Estimated by a model fitted to DFT

With ML-HSE06 hybrid DFT, we obtain for the (Cu_In–Hf_In) defect complex in ZB indium(III) phosphide a binding energy E_b (Cu_In′ + Hf_In^• → (Cu_In-Hf_In)^×, positive if bound) of 0.37 eV.
With ML-predicted HSE06 hybrid DFT, we obtain for the (Zn_Ge–H_i) defect complex in alpha-germanium a binding energy E_b (neutral defects, positive if bound) of 1.77 eV.
With estimated HSE06 hybrid DFT, we obtain for the (Al_Ge–Nb_Ge) defect complex in rutile germanium oxide (space group No. 136) a binding energy E_b (Al_Ge′ + Nb_Ge^• → (Al_Ge-Nb_Ge)^×, positive if bound) of 0.5 eV.
With estimated HSE06 hybrid DFT, we obtain for the (O_i–O_i) defect complex in 2H-tungsten disulphide (space group No. 194) a binding energy E_b (neutral defects, positive if bound) of 0.57 eV.
With ML-HSE06 hybrid DFT, we obtain for the (Ag_Ga–In_Ga) defect complex in α-gallium(III) nitride a binding energy E_b (Ag_Ga′ + In_Ga^× → (Ag_Ga-In_Ga)′, positive if bound) of 0.02 eV.
With estimated HSE06 hybrid DFT, we obtain for the (C_Si–Sc_C) defect complex in 3C-carborundum a binding energy E_b (C_Si^× + Sc_C^•• → (C_Si-Sc_C)^••, positive if bound) of 2.46 eV.
With ML-predicted HSE06 hybrid DFT, we obtain for a complex of Sc substituting for Hf and a vanadium interstitial in monoclinic hafnium dioxide (space group No. 14) a binding energy E_b (Sc_Hf′ + vanadium_i^• → (Sc_Hf-vanadium_i)^×, positive if bound) of 0.58 eV.
Calculations on the (In_Zn–Va_Se) defect complex in zinc-blende ZnSe with estimated HSE06 hybrid DFT yield a binding energy E_b (neutral defects, positive if bound) of 0.8 eV.
Calculations on the (C_O–Se_O) defect complex in hafnium zirconate (HfZrO4) (space group No. 7) (long-range-ordered alloy) with ML-predicted HSE06 hybrid DFT yield a binding energy E_b (C_O^× + Se_O^× → (C_O-Se_O)^×, positive if bound) of 1.45 eV.
With ML-estimated HSE06 hybrid DFT, we obtain for the (La_Al–Si_Al) defect complex in wurtzite aluminium nitride (space group No. 186) a binding energy E_b (neutral defects, positive if bound) of 0.49 eV.
With ML-HSE06 hybrid DFT, we obtain for the (Si_O–K_i) defect complex in rhombohedral perovskite lanthanum aluminum oxide a binding energy E_b (neutral defects, positive if bound) of 2.54 eV.
With estimated HSE06 hybrid DFT, we obtain for the (N_O–O_i) defect complex in alpha-quartz silicon dioxide a binding energy E_b (N_O^× + O_i^× → (N_O-O_i)^×, positive if bound) of 2.02 eV.